formula  theory  remark  work of separation [J/m²]
Mg(0001) bonded to Al₂O₃(0001) (corundum structure)  ML-r2SCAN+rVV10  this method failed a lab check  1.01
Ce(111) on Al-ended Ta2AlC(0001) (211 MAX structure)  ML-r2SCAN+rVV10  this method failed a lab check  2.94